Machine-learning estimates, not calculations

crystal, symmetry, case, method, remark, result
cubic indium(III) oxide, -, nearest-neighbor Mg_In–Sr_In pair, ML-estimated HSE, shallow levels aren't counted, (0/−) thermodynamic transition level below the conduction band edge 1.39 eV
alpha-quartz SiO2, P3221, Mg on Si's site next to interstitial Si, ML-HSE, shallow levels aren't counted, (2+/+) thermodynamic transition level above the valence band edge 1.28 eV
zinc-blende Si₀.₅Ge₀.₅, -, "nearest-neighbor B_Si–Crᵢ pair, long-range-ordered alloy", ML-estimated HSE, -, Eb (positive = bound) for B_Si′ + Crᵢ•• -> (B_Si–Crᵢ)• 0.87 eV
4H-silicon carbide, -, nearest-neighbor Sb_C–Clᵢ pair, ML-estimated HSE, shallow levels aren't counted, (2+/0) thermodynamic transition level above the valence band edge 1.89 eV
C-type yttria, -, nearest-neighbor Sr_Y–V_O pair, ML-estimated HSE, -, Eb (positive = bound) for neutral defects 4.15 eV
hexagonal lanthana, P3̄m1, nearest-neighbor Cl_O–Sr_La pair, surrogate HSE, shallow levels aren't counted, (−/2−) thermodynamic transition level above the valence band edge 5.23 eV
cubic boron arsenide, F4̄3m, nearest-neighbor Al_B–Si_As pair, ML-predicted HSE, -, Eb (positive = bound) for neutral defects 0.01 eV
hafnia, Pca2₁, nearest-neighbor Ti_Hf–W_Hf pair, estimated HSE, -, Eb (positive = bound) for Ti_Hf′ + W_Hf× -> (Ti_Hf–W_Hf)′ 0.08 eV
zinc oxide, -, nearest-neighbor In_Zn–Znᵢ pair, estimated HSE, -, Eb (positive = bound) for neutral defects -0.5 eV
cubic diamond (carbon), -, complex formed by a vanadium substitutional and interstitial chlorine, ML-HSE, -, Eb (positive = bound) for vanadium_C× + Clᵢ× -> (vanadium_C–Clᵢ)× 2.38 eV
aluminum nitride, -, nearest-neighbor Lu_Al–Nᵢ pair, estimated HSE, -, Eb (positive = bound) for Lu_Al× + Nᵢ′′′ -> (Lu_Al–Nᵢ)′′′ 0.95 eV
silicon, -, nearest-neighbor F_Si–Niᵢ pair, surrogate HSE, shallow levels aren't counted, (+/0) thermodynamic transition level below the conduction band edge 0.55 eV
monoclinic zirconium dioxide, -, nearest-neighbor Cl_O–Nb_Zr pair, ML-estimated HSE, -, Eb (positive = bound) for Cl_O• + Nb_Zr′ -> (Cl_O–Nb_Zr)× 0.64 eV
quartz-type germania, -, nearest-neighbor B_Ge–La_Ge pair, surrogate HSE, shallow levels aren't counted, (−/2−) thermodynamic transition level above the valence band edge 3.28 eV
diamond-cubic Ge, Fd-3m, B on Ge's site next to interstitial Cl, ML-predicted HSE, -, Eb (positive = bound) for Fermi energy at the valence band edge 0.67 eV
2H-tungsten disulfide, P6₃/mmc, nearest-neighbor Feᵢ–Nᵢ pair, ML-predicted HSE, -, Eb (positive = bound) for Feᵢ• + Nᵢ× -> (Feᵢ–Nᵢ)• 1.41 eV
gallium arsenide, -, "migration of the Cl_As–V_As pair, q=+3", ML-predicted r²SCAN, -, migration barrier 2.3 eV
zinc-blende ZnS, F4̄3m, "migration of the Mo_Zn–V_Zn pair, q=-1", ML-predicted r²SCAN, -, migration barrier 1.75 eV
monoclinic gallium(III) oxide, -, nearest-neighbor B_Ga–W_Ga pair, surrogate HSE, shallow levels aren't counted, (3+/2+) thermodynamic transition level above the valence band edge 1.94 eV
rutile tin dioxide, P4₂/mnm, "arsenic diffusing interstitially, q=-1", estimated HSE, -, migration barrier 0.9 eV
θ-aluminum oxide, -, nearest-neighbor P_O–V_Al pair, ML-HSE, -, Eb (positive = bound) for P_O• + V_Al′′ -> (P_O–V_Al)′ 3.93 eV
HfZrO4, Pc, "Ag on Hf's site next to La on Hf's site, an ordered alloy", ML-predicted HSE, shallow levels aren't counted, (0/−) thermodynamic transition level below the conduction band edge 4.66 eV
gallium nitride, -, "manganese diffusing interstitially, q=+4", estimated r²SCAN, -, migration barrier 1.9 eV
boron nitride, F4̄3m, nearest-neighbor F_N–La_B pair, surrogate HSE, shallow levels aren't counted, (+/0) thermodynamic transition level above the valence band edge 3.6 eV